| compound | method | remark | per-atom formation energy [eV/atom] |
|---|---|---|---|
| 80ZnO-14.7SnO₂-5.3Ga₂O₃ glass (mol%) | ML-r2SCAN+rVV10 | a learned potential made the glass | -1.64 |
| amorphous Hf86Y9Sr5 oxide | ML-r2SCAN+rVV10 | a learned potential made the glass | -3.75 |
| Si₀.₅₆Ta₀.₁₈Ca₀.₁₇B₀.₀₉O₁.₁₆₃N₀.₄₇₅ glass | ML-r2SCAN+rVV10 | a learned potential made the glass | -2.44 |
| Fe₆₀Si₁₆P₁₆B₈ glass | ML-DFT-r2SCAN | a learned potential made the glass | -0.09 |
| B₀.₆₈Mg₀.₃₂O₀.₈₃₁N₀.₃₃₉ glass | ML-r2SCAN+rVV10 | a learned potential made the glass | -2.15 |
| glassy Fe₆₃B₂₁Si₁₆ | ML-DFT-r2SCAN | a learned potential made the glass | -0.06 |
| amorphous Co39Ti29Lu25Si7 oxide | ML-r2SCAN+rVV10 | a learned potential made the glass | -2.93 |
| glassy As₄₀Zr₇Nb₅₃ | ML-r2SCAN+rVV10 | a learned potential made the glass | -0.56 |
| Sb₂₈Se₄₈Zr₂₄ glass | ML-r2SCAN+rVV10 | a learned potential made the glass | -0.71 |
| amorphous As26Si20Te54 | ML-r2SCAN+rVV10 | a learned potential made the glass | 0.06 |
| Ta₁₈Te₇₃Se₉ glass | ML-r2SCAN+rVV10 | a learned potential made the glass | -0.16 |
| amorphous Ti68C32 oxide | ML-r2SCAN+rVV10 | a learned potential made the glass | -2.93 |
| Si₀.₈₃Hf₀.₁₇O₁.₂₆₃N₀.₄₉₁ glass | ML-r2SCAN+rVV10 | a learned potential made the glass | -2.46 |
| 73.9Nb₂O₅-26.1TiO₂ glass (mol%) | ML-r2SCAN+rVV10 | a learned potential made the glass | -2.90 |
| glassy Ti₆₂Mo₃₃Fe₅ | ML-DFT-r2SCAN | a learned potential made the glass | 0.12 |
| amorphous Sb64Sn24Ge12 oxide | ML-r2SCAN+rVV10 | a learned potential made the glass | -1.54 |